Estimates, from a fitted model

ML-estimated volume per atom [Å³/atom]
KLaCuS3 = 24
Li7Cl3O2 = 12.4
Cs3Hf2I9 = 43
Ba19In9P9 = 35
KSrH6N3 = 12.1
BaPr2Se2F4 = 20
Cs-Cd-Nb compound CsCdNb3 = 25
Rb3SO4F = 18.7
V5PO2 = 11.1
EuIrC3 (europium iridium carbide) = 13.7
RbAlNiBr6 (rubidium aluminum nickel bromide) = 31
Ba2Te3O9 = 15.7
EuNaAsS3 = 24
Al2Li2Si3H4S12 = 20
Pr4PFO8 = 14.5
Li2RbH4S2NO8 = 11.5
SrLi4H6Ru6 = 10.8
Ba3NiPtO6 = 15.3
MoCl3O = 23
NiH2WS5 = 18.2
YbGa2Ge2 (ytterbium gallium germanide) = 21
ZnSr4Ge2N6 = 15.9
AgAlCaH2OF6 = 11.4
CuH4PdO5 = 9.2
Ba2SiSe3F2 (space group Pnma) = 25
Rb-Os-Au compound RbOs2Au2 = 21
LiNb0.67Ta0.33O3 (lithium niobium tantalum oxide) (space group R3c) = 10.6
Ca2SiS2Se2 (space group P21/m) = 25
CdEu10H10Cl4O2 = 18.3
KBa3F10 (potassium barium fluoride) = 16.6
Ag2Se2O7F2 = 14.1
DyZrGe (dysprosium zirconium germanide) = 23